Estimates, from a fitted model

compound | ML-estimated Debye temperature [kelvins]
ZnTi₂SrO₆ | 511
Bi₂Zn₂Ba | 182
KPH₂SeTe₃ | 144
CuBa₂Br₆ | 154
CaAu₃ | 179
SmV6Sn6 | 391
cubic Cu₂VAl (#225) | 358
tetragonal V₂ZrP (#139) | 506
YRu0.8Os1.2 | 265
SmPr3Sb5 | 226
MgTmTe | 230
BaAs₃Pt₂ | 208
Nb0.85Cr2.15 | 472
B2Cr0.8Mo0.2 | 869
CdSrSi | 282
FeH2 | 640
Bi₂InLa | 155
orthorhombic PdSmHo (#62) | 168
RuNdGd₂O₆ | 382
Ba₀.₀₅Eu₀.₉₅Mn₂As₂ | 260
Cd2Si | 273
ErLiNa₂P₃ | 328
Sr₂Zn₂NiSe₂O₂ | 254
MnZrGe | 412
Mg3Al2Ge3O12 | 665
Ba0.3Ge0.7Te0.43Se0.57 | 192
Na(CoS)2 | 304
Y₀.₇Pd₀.₃SeTe | 200
Li8Cu5 | 287
PrC₂Rh₃ | 384
Tl₂Mn | 138
cubic Rh₁.₀₈Si₀.₀₅Ge₀.₉₅ (#198) | 361